Rough figures, taken from calculations and perturbed at random

[approximate HSE06] monoclinic HfO2 in P21/c, Nb at a Hf site paired with Y substituting for Hf: position of the +1/0 level above the VBM = 0.31 eV
[approximate HSE06] 4H-SiC, C on Si's site next to interstitial N (remark: the host may rearrange around C_Si–N_i(+3); C_Si–N_i(+2) can rearrange into a lower defect; the host may rearrange around C_Si–N_i(+2); C_Si–N_i can rearrange into a lower defect): +3/+2 ionization level above the VBM = 0.17 eV
[approximate HSE06] monoclinic ZrO2, Nb on the Zr sublattice and one H atom in an interstitial position side by side: transition level above valence band (0/-1) = 3.95 eV